A fitted model's guesses for possibly hypothetical materials

Within ML-HSE06 with spin–orbit coupling, the Si1−xGex (x = 0.625)–Si1−xGex (x = 0.6875) heterointerface, (110) orientation, at the in-plane lattice constant of Si0.75Ge0.25 (remark: this method failed a lab check) is found to have an E_v(Si0.375Ge0.625) - E_v(Si0.3125Ge0.6875) of -0.06 eV. Within ML-HSE06 with spin–orbit coupling, the In0.375Al0.625P0.9375Sb0.0625–Ge heterointerface, (001) orientation, at the in-plane lattice constant of ZnTe (remark: this method failed a lab check) is found to have an E_v(In0.375Al0.625P0.9375Sb0.0625) - E_v(Ge) of -0.97 eV. Within ML-r2SCAN, a (010)-oriented CaSiN2 surface (Pca2_1) is found to have an IP of 3.31 eV. YBiAlRhO6 (P-1) was studied in ML-r2SCAN, where its ε_s equals 25.8.